orthorhombic Ba2PdF6(100) grown on trigonal CaMg2N2(0001) / ML-r²SCAN+rVV10 with HSE06 band edges / valence band offset of Ba2PdF6 with respect to CaMg2N2 -2.65 eV
a-Se-Si (47 at.% Si, balance Se) / an ML model of a learned potential / ρ 3.15 g/cc
FeGaN2 in Pmc21, native N interstitial / ML-r²SCAN with HSE06 band edges (remark: further charges may be stable) / (+/0) donor level above the valence band 1.25 eV
V3Pt on β-Ga2O3(-201) / ML-r²SCAN with HSE06 band edges (remark: this method failed a lab check) / electron barrier height -0.16 eV
a-Si-P-Ca-O (cation ratio Si:P:Ca = 54:26:20) / ML-r²SCAN with HSE06's shift (remark: a learned potential made the glass; this method failed a lab check) / predicted Eg (Tauc) 7.24 eV
Hf2TiF12 in Cmc21 / ML-r²SCAN+U and HSE06 / static relative permittivity 8.5
Mo3N10Si2Ti9 in Cm / ML-DFT (r2SCAN) / heat of formation -1.47 eV atom⁻¹
Hg2ZnS3 in Imm2, at 300 K / ML-r²SCAN+rVV10 / isotopically pure lattice thermal conductivity 0.85 W/(m·K)
rubidium selenide (Rb2Se) in Fm-3m / ML-r²SCAN+rVV10 (remark: without LO-TO splitting) / ω_max(Γ) 111 cm⁻¹
B3 BeTe(111)B grown on orthorhombic Ag2GeS3(010) / ML-r²SCAN+rVV10 with HSE06 band edges / valence band offset of BeTe with respect to Ag2GeS3 0.35 eV
orthorhombic ScAlN2(110) [wurtzite (10-10)] covered by orthorhombic CdP2(010) / ML-r²SCAN+rVV10 (remark: this method failed a lab check) / interfacial work of separation 1.22 J/m2
Be2CdS4Zn in P21/m / ML-hybrid DFT (HSE06) / predicted band gap 3.73 eV
yttrium (Y) in Im-3m, Ru in dilute solid solution / ML-DFT (r2SCAN) / enthalpy of dissolution of the solute from its elemental form -0.03 eV
MgO4SnZn in Imma, Zn–Sn antisite pair, charge: 0 / ML-DFT (r2SCAN) / energy required to interchange two atoms on nearby lattice sites 0.90 eV
Al2Pt7Sr2Y in R-3m / ML-DFT (r2SCAN) / bulk modulus B 139 GPa
β-AlIn0.25Ga0.75O3/β-In0.5Ga1.5O3 on β-Al0.25In0.25Ga1.5O3(010) / an ML model of a dielectric-dependent hybrid with spin–orbit coupling (remark: this method failed a lab check) / valence band offset of β-AlIn0.25Ga0.75O3 with respect to β-In0.5Ga1.5O3 -0.11 eV
NdSm3W4O18 in Fdd2 / ML-DFT (r2SCAN) / static relative permittivity 13.1
La35CdCu21Au4 in P4/mmm / ML-DFT (r2SCAN) / plasma frequency ωp 2.76 eV
manganese (Mn) in R-3m / ML-DFT (r2SCAN) / predicted band gap 0.00 eV
Cu7NiZn4 in P-1 / ML-DFT (r2SCAN) / plasma frequency ωp 7.05 eV
CaIn2S2Te2 in P21/c / ML-r²SCAN+rVV10 / bulk modulus B 28.6 GPa
PtSn on SiGe(110) / ML-DFT (r2SCAN) / interface energy E_int 0.49 J/m2
a-Se-Sb-Ag-Ga (23 at.% Sb, 8 at.% Ag and 6 at.% Ga, balance Se) / ML-DFT (r2SCAN) (remark: a learned potential made the glass) / zero-frequency dielectric constant 23.4
Ba6In2N in P-3m1 / ML-DFT (r2SCAN) / rigidity modulus 8.7 GPa